Provenance: each value below was estimated by a machine-learned model emulating the named method, and none was calculated or measured. Some random noise has been added.

Within the surrogate HSE06 approximation, the neutral-pair binding energy for a vacancy on the Mo sublattice immediately neighbouring As substituting for Mo in monolayer MoSe2 takes the value 1.31 eV.
Evaluating the defect-pair binding energy for a single Te atom replacing O with one B atom in an interstitial position as its nearest neighbour in Ga2O3 (remark: all defects neutral) with surrogate HSE06 gives about -2.1 eV.
Evaluating the binding energy (separated minus paired, all defects neutral) for a single vanadium interstitial captured by the Zn monovacancy in ZnO (P63mc) with surrogate HSE06 gives 7.7 eV.
The pair binding energy that surrogate HSE06 assigns to In2O3 containing the Cl-on-O substitution and Cr substituting for In as nearest neighbours (remark: all defects neutral) is about 0.16 eV.
Surrogate HSE06 | LaAlO3 with Cu at an interstitial site sitting right next to an extra Sc atom between lattice sites (remark: all defects neutral) | binding energy | 0.4 eV
For Cl occupying one O site immediately neighbouring Na occupying one Sn site in SnO2, we find the surrogate HSE06 binding energy (drop in energy from two distant neutral defects to one neutral pair) to be about 4.1 eV.
In this work, the pairing energy (isolated neutral defects minus neutral pair, positive if bound) for SiO2 containing the Cu_i defect and Ag at an interstitial site as nearest neighbours at the surrogate HSE06 level is 0.40 eV.
For the product of the F interstitial falling into a vacancy left by a missing N atom in Si2N2O, the surrogate HSE06 pairing energy (isolated neutral defects minus neutral pair, positive if bound) is 4.98 eV.
Q: What is the surrogate HSE06 binding energy (energy released when two neutral defects form a neutral pair) for the Zr interstitial paired with As on the C sublattice at nearest-neighbour distance in SiC (P63mc)? A: 0.4 eV.
The surrogate HSE06 number for the binding energy of an interstitial Sc atom in the first coordination shell of substitutional Sn on the B site in zinc-blende BAs (remark: all defects neutral) is about 0.48 eV.
For the Au_i defect and Cr on the Be sublattice side by side in wurtzite BeO, the neutral complex binding energy expected from surrogate HSE06 is 4.6 eV.
The surrogate HSE06 functional places the neutral-pair binding energy for a single F atom replacing O as a nearest neighbour of a single Cl atom replacing O in GeO2 (P3121) at about 0.74 eV.
For a system consisting of the Bi_Zr substitutional defect and Fe on the Zr sublattice side by side in monoclinic ZrO2, the surrogate HSE06 binding energy (energy released when two neutral defects form a neutral pair) is 3.24 eV.
Note on a pair of adjacent defects in monolayer MoTe2 comprising an added O atom on top of the layer and an added Nb atom on top of the layer: binding energy (separated minus paired, all defects neutral) with surrogate HSE06 is 1.50 eV.
The defect-pair binding energy that surrogate HSE06 assigns to a complex of Nb at an interstitial site and the Nb_i defect at nearest-neighbour separation in bixbyite Y2O3 (remark: all defects neutral) is 1.6 eV.
